Surrogate-model predictions

Q: What does ML-r²SCAN give for CaGe15O8PbSe12Zr (P21/c)?
A: The density is 4.95 g/cm³.